Q: What does ML-HSE give for Li at the Be position in MgBeZn8Se10 (I-4m2, tetragonal) (remark: further charges may be stable)?
A: The acceptor level (0/-) above Ev is 0.11 eV.

Task: estimate the ML-HSE result for N at the O position in NaPbB5O9 (P2_1/c, monoclinic) (remark: further charges may be stable).
Answer: acceptor level (0/-) above Ev 1.56 eV

Task: estimate the ML-HSE result for Ga at the Ba position in Ba5O3Se2 (Immm, orthorhombic) (remark: further charges may be stable).
Answer: acceptor level (0/-) above Ev 2.27 eV

Q: What does ML-HSE give for As on Se's site in Cu2GeSe3 (Cc) (remark: further charges may be stable)?
A: The acceptor level (0/-) above Ev is 0.04 eV.

Task: estimate the ML-r2SCAN with HSE06 band edges result for Ti at the Ta position in Sr2Ta2O7 (C2/m, monoclinic) (remark: further charges may be stable).
Answer: acceptor level (0/-) above Ev 1.46 eV

Q: What does ML-r2SCAN with HSE06 band edges give for Mg on Al's site in Bi2ScAlO6 (P21/c) (remark: further charges may be stable)?
A: The acceptor level (0/-) above Ev is 0.26 eV.

Task: estimate the ML-r2SCAN with HSE06 band edges result for a Sr-on-Sc antisite in monoclinic double perovskite Sr2ScNbO6 (remark: further charges may be stable).
Answer: acceptor level (0/-) above Ev 0.99 eV

Task: estimate the ML-HSE result for the Ba vacancy in paracelsian (BaAl2Si2O8) (remark: further charges may be stable).
Answer: acceptor level (0/-) above Ev 1.00 eV

Task: estimate the ML-r2SCAN with HSE06 band edges result for a Sb-on-Se antisite in Ag4HgGe3Sb4Se12 (P-4, tetragonal) (remark: further charges may be stable).
Answer: acceptor level (0/-) above Ev 0.34 eV

Q: What does ML-r2SCAN with HSE06 band edges give for Mn at the Y position in Ba2Y2O5 (C2/m, monoclinic) (remark: further charges may be stable)?
A: The acceptor level (0/-) above Ev is 2.46 eV.

Task: estimate the ML-PBE0 result for Nb on Mo's site in MoO (P41) (remark: further charges may be stable).
Answer: acceptor level (0/-) above Ev 0.58 eV

Task: estimate the ML-HSE result for Fe at the Ge position in Ag4HgGe2S7 (Cc, monoclinic) (remark: further charges may be stable).
Answer: acceptor level (0/-) above Ev 0.25 eV

Q: What does ML-r2SCAN+rVV10 with HSE06 band edges give for N at the Se position in Rb3GePSe7 (P-1, triclinic) (remark: further charges may be stable)?
A: The acceptor level (0/-) above Ev is 1.00 eV.

Q: What does ML-HSE give for the Cu vacancy in CuBiSe2 (Pnma, orthorhombic) (remark: further charges may be stable)?
A: The acceptor level (0/-) above Ev is 0.01 eV.

Task: estimate the ML-HSE result for In at the Sn position in CdSnP2 (I-42d, tetragonal) (remark: further charges may be stable).
Answer: acceptor level (0/-) above Ev 0.02 eV

Q: What does ML-HSE give for N at the O position in ErBi2O4Cl (P4/mmm, tetragonal) (remark: further charges may be stable; 4f levels left out)?
A: The acceptor level (0/-) above Ev is 1.34 eV.

Q: What does ML-r2SCAN+rVV10 with HSE06 band edges give for a Mg-on-O antisite in MgPdO3 (C2/m, monoclinic) (remark: further charges may be stable)?
A: The acceptor level (0/-) above Ev is 2.00 eV.

Q: What does ML-HSE give for P at the S position in Ag8Sb5As3S16 (P1, triclinic) (remark: further charges may be stable)?
A: The acceptor level (0/-) above Ev is 0.41 eV.

Task: estimate the ML-DD-RSH-CAM result for a Te-on-S antisite in Li4TeS (P4/mmm, tetragonal) (remark: further charges may be stable).
Answer: acceptor level (0/-) above Ev 3.96 eV

Q: What does ML-r2SCAN with HSE06 band edges give for C at the Zn position in Zn2Si2SbAs3 (C2, monoclinic) (remark: further charges may be stable)?
A: The acceptor level (0/-) above Ev is 0.91 eV.

Q: What does ML-DD-RSH-CAM give for Si at the P position in BaP8 (P-1, triclinic) (remark: further charges may be stable)?
A: The acceptor level (0/-) above Ev is 0.44 eV.

Q: What does ML-r2SCAN with HSE06 band edges give for B at the Si position in Al2SiO5 (P-1, triclinic) (remark: further charges may be stable)?
A: The acceptor level (0/-) above Ev is 2.22 eV.

Task: estimate the ML-r2SCAN with HSE06 band edges result for Ge at the Si position in SiO (P6_3mc, hexagonal) (remark: further charges may be stable).
Answer: acceptor level (0/-) above Ev 1.97 eV

Task: estimate the ML-r2SCAN+rVV10 with HSE06 band edges result for Cr at the Nb position in K3NbSe4 (Pnma, orthorhombic) (remark: further charges may be stable).
Answer: acceptor level (0/-) above Ev 1.61 eV

Task: estimate the ML-r2SCAN with HSE06 band edges result for N at the O position in scheelite LaNbO4 (remark: further charges may be stable).
Answer: acceptor level (0/-) above Ev 2.03 eV

Task: estimate the ML-r2SCAN with HSE06 band edges result for N on S's site in GeS2 (I-42d) (remark: further charges may be stable).
Answer: acceptor level (0/-) above Ev 1.19 eV

Task: estimate the ML-HSE result for the S vacancy in SrCu2S2 (Fddd, orthorhombic) (remark: further charges may be stable).
Answer: acceptor level (0/-) above Ev 2.00 eV

Q: What does ML-DD-RSH-CAM give for a Te-on-Be antisite in BeTe (P6_422, hexagonal) (remark: further charges may be stable)?
A: The acceptor level (0/-) above Ev is 1.29 eV.

Task: estimate the ML-HSE result for N at the O position in C16H16O5S (P-1, triclinic) (remark: further charges may be stable).
Answer: acceptor level (0/-) above Ev 2.67 eV

Task: estimate the ML-r2SCAN with HSE06 band edges result for a Cu-on-In antisite in CuInTeS4 (I-4, tetragonal) (remark: further charges may be stable).
Answer: acceptor level (0/-) above Ev 0.54 eV

Q: What does ML-r2SCAN with HSE06 band edges give for N at the S position in Ca5SeS4 (C2/m, monoclinic) (remark: further charges may be stable)?
A: The acceptor level (0/-) above Ev is 1.22 eV.

Q: What does ML-r2SCAN with HSE06 band edges give for Zr at the La position in LaBiCu2O2Se2 (P4mm, tetragonal) (remark: further charges may be stable)?
A: The acceptor level (0/-) above Ev is 1.14 eV.